Output of a DFT surrogate for known or invented materials

1. Zr3V on amorphous SiO2: ML-r2SCAN (remark: a learned potential made the glass) work of separation W_sep without relaxation 3.16 J/m2
2. crystalline Hf3TiC4 on amorphous ZrO2 with 2 O/nm² between them: ML-r2SCAN (remark: a learned potential made the glass) work of separation W_sep without relaxation 4.64 J/m2
3. Mn3Ta on amorphous SiO2: ML-r2SCAN (remark: a learned potential made the glass) work of separation W_sep without relaxation 1.92 J/m2
4. interface between V3Sc and a-Al2O3, with 7 O/nm² at the interface: ML-r2SCAN (remark: a learned potential made the glass) work of separation W_sep without relaxation 2.45 J/m2
5. interface between AlCu and a-HfSiO4: ML-r2SCAN (remark: a learned potential made the glass) work of separation W_sep without relaxation 1.01 J/m2
6. interface between ZnNi and a-ZrO2, with 4.5 O/nm² at the interface: ML-r2SCAN (remark: a learned potential made the glass) work of separation W_sep without relaxation 2.96 J/m2
7. Ga3W on amorphous HfO2: ML-r2SCAN (remark: a learned potential made the glass) work of separation W_sep without relaxation 0.81 J/m2
8. interface between crystalline W3Nb and a-HfO2, with 2 O/nm² at the interface: ML-r2SCAN (remark: a learned potential made the glass) work of separation W_sep without relaxation 3.23 J/m2